Estimates, from a fitted model

Columns: ML-estimated elastic constant C44 [GPa]; ML-estimated Debye temperature [K]; ML-estimated incompressibility [GPa]; ML-estimated α_L [10⁻⁶/K]
GaScO3 is 96, 614, 200, 8.0
V₀.₈₄Ti₀.₁₆ is 44.6, 378, 150, 8.9
LuCo₂Al₂C is 81, 409, 150, 9.2
Ho₂Al₂H₂Si₂O₁₁ is 88, 616, 150, 7.2
Gd₆Fe₂₃ is 62, 330, 110, 11.7
Cu₀.₂₉Rh₀.₇₁ is 130, 429, 220, 10.2
Hf₀.₃₁Au₁.₆₉ (Pm-3m, No. 221) is 49.9, 181, 160, 13.1
InP₀.₉Bi₀.₁S₄ is 21.5, 223, 24, 11.3
Cd3Si5 is 31.9, 306, 69, 13.2
CsNbS₃ is 11.1, 184, 22, 26.7
Si₃Ir₅ is 109, 309, 280, 9.1
Sc3Sn is 39.2, 312, 67, 12.6
Mn3.52Sn0.48 is 81, 364, 90, 18.0
Fe₂.₃Ti₀.₇O₄ is 49.7, 494, 160, 10.1
Ba₄OF₆ is 27.2, 265, 58, 19.5
YNi₃Ga₉ is 53, 374, 110, 15.0
VCu is 92, 397, 150, 11.6
Na₂BaMn(VO₄)₂ is 34.4, 392, 71, 15.3
SiHg₂O₄ is 19.6, 227, 90, 11.4
Mn₂Ga₇ is 72, 394, 80, 14.0
Fe0.28Pd0.72 is 89, 324, 190, 13.2
F2 is 1.66, 157, 4.0, 44.1
Mn₀.₆₄Fe₀.₃₆ is 114, 441, 130, 14.5
NbC2 is 178, 841, 290, 6.4